CrTbS<sub>3</sub> (100) surface (space group Pnma)
functional: ML-r2SCAN+rVV10
surface energy per unit area: 1.04 J/m²